Estimates, from a fitted model

Columns: ML-estimated band gap energy [electron volts]; ML-estimated volume per atom [Å³]; ML-estimated formation enthalpy [eV atom⁻¹]; ML-estimated thermal conductivity [W/(cm K)]; ML-estimated melting point [K]
GeI1.98Cl0.02 2.4 35.2 -0.27 0.0091 576
Ba3NaGdNb8O25 3.5 13.58 -3.08 0.0143 1744
Na0.2Li0.8Br 7.1 22.4 -1.83 0.0114 803
K3Eu3Ge3W2O18 3.2 14.66 -2.59 0.0241 1557
Cu2Si0.72Sn0.28S3 1.9 18.44 -0.53 0.0141 1175
EuHo2SbSe2O4 1.4 17.61 -2.77 0.0208 1736
BaMnIn2S5 2.0 23.9 -1.20 0.0097 1349
Zr3CuS11 1.6 21.5 -1.19 0.0197 1199
LiAgSe [P4/nmm] 1.3 19.20 -0.73 0.0107 1183
CrLi0.31Na0.69O2 3.0 9.78 -2.31 0.0459 1939
I2HO2S2N2Br 2.4 22.0 -0.17 0.0112 407
ordered KAl0.5In0.5Se2 2.8 28.5 -1.20 0.0098 1108
KSr(SO3)4 5.9 15.50 -1.85 0.0141 618
Zn0.98Bi0.02O 3.2 12.11 -1.78 0.204 2035
Tb2Ti1.9Sn0.1O7 3.5 11.83 -3.61 0.0199 2067
Ca0.94Y0.12F2.06 [Fm-3m] 10.1 13.64 -4.25 0.054 1595
Na0.19K0.81Ag2PS4 2.9 22.5 -0.59 0.00459 969
Ge0.08Pb0.92Se 0.23 28.4 -0.48 0.0128 1255
Mg2Ge0.9Si0.1 [Fm-3m] 0.70 21.7 -0.35 0.0420 1336
LiSmSiS4 3.4 21.2 -1.60 0.0126 1310
Tl4Ir2PbSe7 0.48 25.3 -0.37 0.0060 1035
BaSr0.2Cd0.8GaF7 6.9 13.85 -3.27 0.0125 1131
Be0.8Cd0.2As2 1.2 20.2 -0.19 0.052 1169
Mg0.92Co0.08SO4 5.1 11.47 -2.16 0.0383 1168
Sr3Mn3Bi4Te12 0.49 32.5 -0.71 0.0084 1115
In6Se10Pb 1.6 27.4 -0.61 0.0076 1104
K6BiSb 0.63 43.1 -0.49 0.0087 1029
SrLaAgTe3 [Cmcm] 1.7 32.1 -1.43 0.0092 1416
KTbSe2 3.0 29.0 -2.00 0.0267 1717
Te0.75H2Se0.25 [Pbcm] 2.9 19.03 0.03 0.0262 377
Bi2SnSe5 0.57 27.7 -0.35 0.0093 990
Rb4Ge(PSb3)4 0.78 33.4 -0.22 0.0080 746